# Predictions of a model fitted to DFT for possibly hypothetical materials

NbC(100)/WSi₂N₄ monolayer junction by ML-r²SCAN+rVV10 with HSE06 band edges (remark: this method failed a lab check) => E_c − E_F at the interface 0.5 eV